Estimates from a network trained on simulations for real and hypothetical materials (not calculations).

formula & symmetry & theory & result \\
\hline
NiPt$_{3}$Si$_{4}$ & Pm & ML-r²SCAN & reflectance (550 nm) 44.7 % \\
MgAu$_{2}$In & P4/mmm & ML-r²SCAN & transverse sound speed 1.26 km/s \\
GaGe$_{8}$As & Imm2 & ML-r²SCAN+rVV10 shifted to the HSE06 gap & refractive index at 589 nm 4.81 \\
AlInCu$_{2}$Bi$_{3}$Se & I$\bar{4}$ & ML-r²SCAN & mean phonon frequency 123 cm-1 \\